Estimates from a network trained on simulations for possibly hypothetical materials (not calculations):

compound  space group  case  functional  result
TaPd2Si2  I4/mmm, tetragonal  (103) surface  ML-r²SCAN  ΔE_ads(H2O) at the r²SCAN level -0.80 eV
K2PbCu(CO2)6  Fmmm  -  ML-r2SCAN and HSE06  ε_∞ 2.68